Surrogate-model predictions

Crystal, Functional, Remark, Work of separation [J/m²]
hexagonal AuSn (10-11) on tetragonal Mo₃B₂ (100), ML-predicted r2SCAN+rVV10, -, 3.04
α-Pt₂Si (100) on tetragonal CdGeAs₂ (100), ML-predicted r2SCAN+rVV10, this method failed a lab check: work of separation, 1.82
cubic InAs (110) on orthorhombic RbO (011), ML-predicted r2SCAN+rVV10, -, 0.26
I-42d AgGaS2(101) on R-3m CuCrO2(01-12), ML-predicted r2SCAN+rVV10, -, 1.15
C2/m Ta2Te3(20-1) on Fm-3m Li2S(111), ML-predicted r2SCAN+rVV10, this method failed a lab check: work of separation, 0.31
fcc Au (100) on 1T-PtTe₂ (0001), ML-predicted r2SCAN+rVV10, -, 1.2
Pm-3m TbMg(100) on Im-3m Nb(110), ML-predicted r2SCAN+rVV10, -, 2.94
trigonal Zr₅Te₆ (10-11) on tetragonal Ba₂ZrO₄ (001), ML-predicted r2SCAN+rVV10, this method failed a lab check: work of separation, 0.55
hexagonal Sr (0001) on cubic CoSi₂ (110), ML-predicted r2SCAN+rVV10, -, 2.34
cubic LaMg₂ (100) on hexagonal AlB₂ (10-11), ML-predicted r2SCAN+rVV10, -, 2.32
I-43m Pd16S7(110) on Fm-3m Cu(111), ML-predicted r2SCAN+rVV10, -, 2.71
hexagonal NbAu₂ (10-11) on trigonal Ta₂C (0001), ML-predicted r2SCAN+rVV10, -, 4.68
orthorhombic Ti₃B₄ (001) on tetragonal Zr₉S₂ (001), ML-predicted r2SCAN+rVV10, -, 3.36
MoSi2-type TaNi₂ (110) on tetragonal Sr₂TiO₄ (001), ML-predicted r2SCAN+rVV10, this method failed a lab check: work of separation, 1.78
orthorhombic Nb₂C (100) on α-Cr₂O₃ (01-12), ML-predicted r2SCAN+rVV10, this method failed a lab check: work of separation, 3.03
Pm-3m TiTc(110) on Im-3m W(100), ML-predicted r2SCAN+rVV10, -, 5.63
fcc Au (110) on ZrSi2-type HfGe₂ (001), ML-predicted r2SCAN+rVV10, -, 2.16
tetragonal InGaAs₂ (100) [zincblende (110)] on monoclinic MgWO₄ (110), ML-predicted r2SCAN+rVV10, -, 0.4
chalcopyrite CuInTe₂ (001) on δ-ZnCl₂ (010), ML-predicted r2SCAN+rVV10, -, 0.77
NaTl-type LiGa (111) on hexagonal YB₂ (10-10), ML-predicted r2SCAN+rVV10, -, 2.83
Cu3Au(111) on Ta2C(0001) (anti-CdI2 structure), ML-predicted r2SCAN+rVV10, "this method has passed no lab check, and failed one on pairs that react", 4.32
Mo(110) on LaPO4(010) (monazite structure), ML-predicted r2SCAN+rVV10, this method failed a lab check: a work of adhesion's change between two substrates, 1.02
WC-type MoP (10-10) on cubic Xe (100), ML-predicted r2SCAN+rVV10, this method failed a lab check: work of separation, 0.19
Pm-3n Mo3Si(110) on Fm-3m PrH2(110), ML-predicted r2SCAN+rVV10, -, 2.8
Pm-3m SrTiO3(110) on Pnma YF3(010), ML-predicted r2SCAN+rVV10, -, 1.32
Im-3m Na(100) on Pbcm CaNb2O4(100), ML-predicted r2SCAN+rVV10, this method failed a lab check: work of separation, 0.71
tetragonal Pd₄Se (110) on cubic ThN (100), ML-predicted r2SCAN+rVV10, -, 3.6
orthorhombic Ru₅Si₃ (100) on tetragonal Zr₃Si (100), ML-predicted r2SCAN+rVV10, -, 4.82
PbFCl-type NdOCl (001) on rock-salt LiF (100), ML-predicted r2SCAN+rVV10, -, 0.24
face-centered cubic Ni (111) on cubic InP (111)A, ML-predicted r2SCAN+rVV10, this method failed a lab check: work of separation, 2.61
rock-salt TbAs (100) on orthorhombic FeAl₃Si₂ (001), ML-predicted r2SCAN+rVV10, -, 1.92
hexagonal Hf (10-10) on orthorhombic Ge₂ON₂ (110), ML-predicted r2SCAN+rVV10, this method failed a lab check: work of separation, 3.64